Surrogate-model predictions

Task: estimate the ML-r²SCAN+rVV10 result for the MgAl2O4(111) [Fd-3m]/CaGe2O5(100) [P-1] interface.
Answer: interface separation energy 2 J/m²

Q: What does ML-r²SCAN+rVV10 give for the PdCoO2(01-12) [R-3m]/LaLuO3(100) [Pnma] interface (remark: this method failed a lab check: work of separation)?
A: The interface separation energy is 1.4 J/m².

Task: estimate the ML-r²SCAN+rVV10 result for the W(100) [Pm-3n]/Bi2Ru2O7(100) [Fd-3m] interface.
Answer: interface separation energy 5.1 J/m²

Q: What does ML-r²SCAN+rVV10 give for the Ti3Al(0001) [P63/mmc]/Ni2In3(0001) [P-3m1] interface?
A: The interface separation energy is 2.7 J/m².

Task: estimate the ML-r²SCAN+rVV10 result for the V(110) [Im-3m]/MoB2(10-11) [R-3m] interface.
Answer: interface separation energy 5.7 J/m²

Q: What does ML-r²SCAN+rVV10 give for the VH2(111) [Fm-3m]/Rb2O(111) [Fm-3m] interface (remark: this method failed a lab check: work of separation)?
A: The interface separation energy is 0.4 J/m².

Q: What does ML-r²SCAN+rVV10 give for the K2PtS2(001) [Immm]/Ba2NF(10-14) [R-3m] interface?
A: The interface separation energy is 0.4 J/m².

Q: What does ML-r²SCAN+rVV10 give for the CrB4(101) [Pnnm]/PtSb(10-10) [P63/mmc] interface?
A: The interface separation energy is 1.6 J/m².

Task: estimate the ML-r²SCAN+rVV10 result for Pnma MoO3(100) on Cmc21 Cs2S3(010).
Answer: interface separation energy 0.6 J/m²

Task: estimate the ML-r²SCAN+rVV10 result for the WC(11-20) [P-6m2]/ScB12(110) [Fm-3m] interface.
Answer: interface separation energy 4.6 J/m²

Task: estimate the ML-r²SCAN+rVV10 result for I4/mmm Gd2BiO2(001) on P43212 Cu2S(101) (remark: this method failed a lab check: work of separation).
Answer: interface separation energy 2.7 J/m²

Task: estimate the ML-r²SCAN+rVV10 result for Pnma Ni3B(011) on P42/mnm MoO2(100).
Answer: interface separation energy 1.7 J/m²

Task: estimate the ML-r²SCAN+rVV10 result for the Ti2C(110) [Fd-3m]/Pt2Si(101) [I4/mmm] interface.
Answer: interface separation energy 4.5 J/m²

Q: What does ML-r²SCAN+rVV10 give for the SrHg(100) [Pm-3m]/MgB4(101) [Pnma] interface (remark: this method failed a lab check: work of separation)?
A: The interface separation energy is 1.9 J/m².

Q: What does ML-r²SCAN+rVV10 give for the TbHg(110) [Pm-3m]/LuPd(111) [Pm-3m] interface?
A: The interface separation energy is 2.3 J/m².

Q: What does ML-r²SCAN+rVV10 give for the SmRh(100) [Pm-3m]/Zr3GeO8(001) [I-42m] interface (remark: this method failed a lab check: work of separation)?
A: The interface separation energy is 3 J/m².

Task: estimate the ML-r²SCAN+rVV10 result for the WC(10-10) [P-6m2]/FeB(001) [Pnma] interface.
Answer: interface separation energy 4.3 J/m²

Task: estimate the ML-r²SCAN+rVV10 result for Fm-3m TbAs(100) on P63/mmc V2AlC(0001).
Answer: interface separation energy 2.8 J/m²

Q: What does ML-r²SCAN+rVV10 give for the SrO(100) [Fm-3m]/IrP3(100) [Im-3] interface?
A: The interface separation energy is 0.9 J/m².

Task: estimate the ML-r²SCAN+rVV10 result for the Gd2BiO2(001) [I4/mmm]/CrB4(101) [Pnnm] interface.
Answer: interface separation energy 2.8 J/m²

Task: estimate the ML-r²SCAN+rVV10 result for the Al2O3(01-12) [R-3c]/PtS(001) [P42/mmc] interface.
Answer: interface separation energy 0.6 J/m²

Task: estimate the ML-r²SCAN+rVV10 result for the PaAs2(001) [P4/nmm]/CdF2(110) [Fm-3m] interface (remark: this method failed a lab check: work of separation).
Answer: interface separation energy 1.5 J/m²

Q: What does ML-r²SCAN+rVV10 give for the Si3N4(10-10) [P31c]/ZnS(110) [F-43m] interface?
A: The interface separation energy is 1.7 J/m².

Task: estimate the ML-r²SCAN+rVV10 result for P63/mmc Tl(10-10) on R32 Ni3S2(01-12).
Answer: interface separation energy 1.7 J/m²